Machine-learning estimates, not calculations

When Pnma Cr3C2(101) on I41/amd ScPO4(100) is calculated with ML-r²SCAN+rVV10 (remark: this method failed a lab check: work of separation), the work of separation W_sep is 0.96 J/m².
We ran ML-r²SCAN+rVV10 on P21/m TaS3(10-1) on P63/mmc MnAs(10-11) and found that its work of separation W_sep is 0.71 J/m².
We ran ML-r²SCAN+rVV10 on P6/mmm HfB2(0001) on R-3m NiCl2(0001) (remark: this method failed a lab check: work of separation) and found that its work of separation W_sep is 0.57 J/m².
When Mg (0001) [P6_3/mmc]/V3Sn (111) [Pm-3n] is calculated with ML-r²SCAN+rVV10, the work of separation W_sep is 2.26 J/m².
We ran ML-r²SCAN+rVV10 on ZrPtGe (001) [Pnma]/InS (010) [Pnnm] (remark: this method failed a lab check: work of separation) and found that its work of separation W_sep is 1.87 J/m².
We ran ML-r²SCAN+rVV10 on ZrRh3 (110) [Pm-3m]/MgTe2 (110) [Pa-3] (remark: this method failed a lab check: work of separation) and found that its work of separation W_sep is 2.94 J/m².
We ran ML-r²SCAN+rVV10 on WB2 (0001) [P6_3/mmc]/ScAl3 (111) [Pm-3m] and found that its work of separation W_sep is 4.76 J/m².
When Al(111) on TaSi2(0001) (C40 structure) is calculated with ML-r²SCAN+rVV10 (remark: this method has passed no lab check, and failed one on pairs that react), the work of separation W_sep is 2.94 J/m².
When ScAl3 (110) [Pm-3m]/CaZrO3 (001) [Pnma] is calculated with ML-r²SCAN+rVV10 (remark: this method failed a lab check: work of separation), the work of separation W_sep is 1.89 J/m².
We ran ML-r²SCAN+rVV10 on NbN (100) [Fm-3m]/Re (10-10) [P6_3/mmc] and found that its work of separation W_sep is 3.42 J/m².
We ran ML-r²SCAN+rVV10 on Fm-3m Au(110) on Pnma YScO3(100) (remark: this method failed a lab check: work of separation) and found that its work of separation W_sep is 1 J/m².
We ran ML-r²SCAN+rVV10 on LuIr2 (100) [Fd-3m]/Nb3Si (100) [P4_2/n] and found that its work of separation W_sep is 5.04 J/m².